Calculated results with some random noise added

crystal  symmetry  case  functional  remark  result
wurtzite BeO  -  Va_{Be}-mediated Ca_{Be} diffusion, charge state -2  approximate DFT-r2SCAN  -  ΔE_m for migration in the (0 0 1) plane 2.41 eV
hcp Co  -  H_{i} diffusion  approximate DFT-r2SCAN  -  migration barrier for 3D diffusion 0.47 eV
sapphire (Al2O3)  -  silicon–yttrium defect pair (SiAl–YAl)  approximate DFT-HSE06  -  complex binding energy (positive = bound) for Si_{Al}′ + Y_{Al}^{×} ⇌ (Si_{Al}–Y_{Al})′ 0.65 eV
AlN  P63mc  In migration by the interstitial mechanism, wurtzite, charge +1  approximate DFT-r2SCAN  r2SCAN's barrier changed by +0.47 eV from the smaller supercell to the larger, so it may not be converged in the cell's size  ΔE_m for migration in the (0 0 1) plane 0.23 eV